* orthorhombic CsK2Ni2As5 (cesium potassium nickel arsenide) (Pma2), C atom occupying an As lattice site: ML-r2SCAN with HSE06 band edges (remark: further charges may be stable) transition level above valence band (+1/0) 0.4 eV
* tetragonal zinc silicon arsenide (ZnSiAs2) (I-42d), Ga atom occupying a Zn lattice site: ML-r2SCAN with HSE06 band edges (remark: further charges may be stable) transition level above valence band (+1/0) 1.7 eV
* cubic ordered Mg0.25Cd0.75O (P-43m), In atom occupying a Cd lattice site: ML-HSE06 hybrid DFT (remark: further charges may be stable) transition level above valence band (+1/0) 1.8 eV
* rhombohedral BaSnCl6 (barium tin chloride) (R-3), Cl self-interstitial: ML-r2SCAN with HSE06 band edges (remark: further charges may be stable) transition level above valence band (+1/0) 1.9 eV
* hexagonal K2ZrSi3O9 (P63/m), Nb atom occupying a Zr lattice site: ML-r2SCAN with HSE06 band edges (remark: further charges may be stable) transition level above valence band (+1/0) 4.3 eV
* CuNaVO4 (Cmcm), V on Na's site: ML-r2SCAN with HSE06 band edges (remark: further charges may be stable) transition level above valence band (+1/0) 2.8 eV
* monoclinic yttrium arsenate (YAsO4) (C2/c), Y self-interstitial: ML-HSE06 hybrid DFT (remark: further charges may be stable) transition level above valence band (+1/0) 4.2 eV
* NbSe2Br2 (P-1), Br vacancy: ML-r2SCAN+rVV10 with HSE06 band edges (remark: further charges may be stable) transition level above valence band (+1/0) 0.8 eV
* monoclinic Sr3W2O9 (strontium tungsten oxide) (C2/c), interstitial Li atom: ML-DD-RSH-CAM (remark: further charges may be stable) transition level above valence band (+1/0) 4.7 eV
* hexagonal molybdenum dinitride (MoN2) (P63/mmc), S atom occupying a N lattice site: ML-r2SCAN with HSE06 band edges (remark: further charges may be stable) transition level above valence band (+1/0) 1.5 eV
* triclinic CaSn3F12 (calcium tin fluoride) (P1), Sn self-interstitial: ML-HSE06 hybrid DFT (remark: further charges may be stable) transition level above valence band (+1/0) 3.1 eV
* tetragonal lutetium orthovanadate (LuVO4) (I41/a), Mo atom occupying a vanadium lattice site: ML-HSE06 hybrid DFT (remark: further charges may be stable) transition level above valence band (+1/0) 3.3 eV
* orthorhombic LuAP (LuAlO3) (Imma), Lu antisite on the Al site: ML-r2SCAN with HSE06 band edges (remark: further charges may be stable) transition level above valence band (+1/0) 0.8 eV
* LiVO3 (Cm), Pr on Li's site: ML-HSE06 hybrid DFT (remark: further charges may be stable; 4f levels left out) transition level above valence band (+1/0) 3.6 eV
* tetragonal bismuth pentafluoride (BiF5) (I4/m), Sn atom occupying a Bi lattice site: ML-r2SCAN+rVV10 with HSE06 band edges (remark: further charges may be stable) transition level above valence band (+1/0) 1.3 eV
* In2O3 (Pccn), S on O's site: ML-r2SCAN with HSE06 band edges (remark: further charges may be stable) transition level above valence band (+1/0) 1.2 eV
* tetragonal zirconium germanate (ZrGeO4) (I41/amd), Cl atom occupying an O lattice site: ML-HSE06 hybrid DFT (remark: further charges may be stable) transition level above valence band (+1/0) 4.7 eV
* orthorhombic Ca2TiO4 (calcium titanium oxide) (Pnma), Ti vacancy: ML-r2SCAN with HSE06 band edges (remark: further charges may be stable) transition level above valence band (+1/0) 2.2 eV
* rhombohedral yttrium carbodiimide (Y2(CN2)3) (R-3c), P atom occupying a N lattice site: ML-r2SCAN with HSE06 band edges (remark: further charges may be stable) transition level above valence band (+1/0) 1.3 eV
* cubic ordered In0.75Al0.25P (P-43m), P self-interstitial: ML-HSE06 hybrid DFT (remark: further charges may be stable) transition level above valence band (+1/0) 1.1 eV
* monoclinic yttrium tantalate (YTaO4) (C2/c), W atom occupying a Ta lattice site: ML-r2SCAN with HSE06 band edges (remark: further charges may be stable) transition level above valence band (+1/0) 3.9 eV
* Ba3MgTa2O9 (P-3m1), F on O's site: ML-DD-RSH-CAM (remark: further charges may be stable) transition level above valence band (+1/0) 5.5 eV
* trigonal Hf2N2Se (P-3m1), Se vacancy: ML-DD-RSH-CAM (remark: further charges may be stable) transition level above valence band (+1/0) 1.4 eV
* monoclinic Mg3HfO2(BO3)2 (P21/c), Co atom occupying an O lattice site: ML-HSE06 hybrid DFT (remark: further charges may be stable) transition level above valence band (+1/0) 3.3 eV
* orthorhombic Ba3BAsS7 (Pnma), S antisite on the Ba site: ML-r2SCAN+rVV10 with HSE06 band edges (remark: further charges may be stable) transition level above valence band (+1/0) 0.6 eV
* PdGeS3 (C2/m), H on S's site: ML-HSE06 hybrid DFT (remark: further charges may be stable) transition level above valence band (+1/0) 1.4 eV
* ZnYAsS (R3m), Zr on Y's site: ML-r2SCAN with HSE06 band edges (remark: further charges may be stable) transition level above valence band (+1/0) 1.2 eV
* tetragonal lanthanum arsenate (LaAsO4) (I41/amd), interstitial Cu atom: ML-DD-RSH-CAM (remark: further charges may be stable) transition level above valence band (+1/0) 6.1 eV
* tetragonal MgBe3Hg2Se6 (magnesium beryllium mercury selenide) (P-4m2), vanadium atom occupying a Mg lattice site: ML-DD-RSH-CAM (remark: further charges may be stable) transition level above valence band (+1/0) 1.2 eV
* trigonal CaAs2O6 (P-31m), Er atom occupying a Ca lattice site: ML-HSE06 hybrid DFT (remark: further charges may be stable; 4f levels left out) transition level above valence band (+1/0) 5.3 eV
* orthorhombic Mg3Zn3S5O (Cmm2), S vacancy: ML-DD-RSH-CAM (remark: further charges may be stable) transition level above valence band (+1/0) 2.8 eV
* cubic magnesium sulfide (MgS) (Fm-3m), S self-interstitial: ML-DD-RSH-CAM (remark: further charges may be stable) transition level above valence band (+1/0) 1.0 eV